# Values estimated by a neural network for known or invented materials (not calculations)

compound & space group & case & functional & remark & result \\
\hline
orthorhombic Y₃AlO₆ & Cmc2₁ & Cl on the O site (Cl_{O}) & ML-r²SCAN with HSE06 band edges & further charges may be stable & (+/0) donor level above the valence band 5.17 eV \\
crystalline Cu3HfN4 on amorphous ZrO2 & - & - & ML-r²SCAN & a learned potential made the glass & rigid work of separation 2.15 J/m2 \\
monoclinic Y₃Ga₃Al & C2/m & - & ML-GGA-PBEsol & - & shear modulus G 51 GPa \\
Y2ZrGeTe6 & C2/m & (20-1) surface, from the bulk band edges & ML-HSE06 & - & ionisation energy 5.15 eV \\
Pt3Sn(111) on SrHfO3(001) (orthorhombic perovskite structure) & - & - & ML-r²SCAN+rVV10 & this method failed a lab check & work of separation W_sep 1.23 J/m2 \\
YScO3/K0.5Na0.5SbO3 on SrTiO3(001) & - & - & an ML model of a dielectric-dependent hybrid+SOC & this method failed a lab check & conduction band lineup (second layer measured from the first layer) -4.04 eV \\
film of delafossite PtCoO₂(0001) on pyrochlore Bi₂Ru₂O₇(110) & - & - & ML-r²SCAN+rVV10 & this method failed a lab check & work of separation W_sep 3.27 J/m2 \\
NbIr on CdTe(001) & - & - & ML-r²SCAN & - & interfacial energy per unit area (γ_int) 1.12 J/m2 \\
hexagonal Zr₄AlGeC₂ & P6₃/mmc & - & ML-r²SCAN & - & shear modulus G 98 GPa \\
Nb & P63/mmc & dilute Ba solute & ML-r²SCAN & - & solution enthalpy referenced to the pure solute element 4.20 eV \\
1L ZrSe₃/Ag(111) & - & - & ML-r²SCAN+rVV10 with HSE06 band edges & this method failed a lab check & n-type SBH 0.32 eV \\
junction between La₀.₅Bi₀.₅LuO₃ and BaTiO₃ (substrate: GdScO₃(001)) & - & - & an ML model of a dielectric-dependent hybrid+SOC & this method failed a lab check & valence band lineup (first layer measured from the second layer) 0.93 eV \\
Sr2TiO4 & Pnma & Al on Ti's site & ML-HSE06 & further charges may be stable & (0/-) acceptor level above the valence band 1.36 eV \\
amorphous Sb32S68 & - & - & an ML model of a learned potential & - & specific mass 3.77 g/cm^3 \\
monoclinic Y₂ScSb₃ & C2/m & - & ML-HSE06 & - & estimated bandgap energy 0.00 eV \\
triclinic RbKGeSe₃ & P-1 & Ge_Rb–Rb_Ge double antisite, charge: 0 & ML-r²SCAN+rVV10 & - & ΔE for site exchange of a nearby atom pair 2.52 eV \\
orthorhombic GaSi & Pnma & - & ML-r²SCAN & - & direction-averaged coefficient of linear thermal expansion (CLTE) at room temperature 10.9 ppm/K \\
(201)-oriented cubic FeSnTe surface & P2₁3 & - & ML-RPBE & - & E_ad of H using RPBE 0.05 eV \\
monoclinic Mn₂Ba₆Ag & C2/m & - & ML-r²SCAN & - & bulk modulus K 11.5 GPa \\
non-crystalline Zn-In-Si-O (cation ratio Zn:In:Si = 55:28:17) & - & - & ML-r²SCAN+rVV10 & a learned potential made the glass & Young's modulus E 93 GPa \\
HgNiF6 & R-3 & - & ML-r²SCAN+U & without LO-TO splitting & highest-frequency Γ mode without LO–TO splitting 613 cm^-1 \\
KScO2 & P63/mmc & (21-30) surface, from the bulk band edges & ML-r²SCAN & - & ionisation energy 3.96 eV \\
tetragonal Rh₈Ti & I4/mmm & - & ML-r²SCAN+rVV10, quasi-harmonic to first order & - & mean linear thermal expansion coefficient at room temperature from r2SCAN 8.5 ppm/K \\
YInO3/CaHf0.5Sn0.5O3 on SrTiO3(001) & - & - & an ML model of a dielectric-dependent hybrid+SOC & this method failed a lab check & valence band lineup (first layer measured from the second layer) 0.94 eV \\